## trigonal SiO₂(101̄0)/rhombohedral LaAlO₃(011̄2) interface
ML-r2SCAN+rVV10 with HSE06 band edges results
valence band lineup (film measured from the substrate): -2.3 eV

## ZnSiSeS2 [P63mc], (11-20) surface
ML-r2SCAN+rVV10 results
ionization potential (IP): 6.0 eV

## Mg2GaPN4 [Pmn21], C on N's site
ML-r2SCAN with HSE06 band edges results
remark: further charges may be stable
acceptor level (0/-) above Ev: 2.0 eV

## Ba1 Cu1 S1 Te2 Y1 [Cmcm, No. 63]
ML-r2SCAN+rVV10 results
electron effective mass: 0.4 mₑ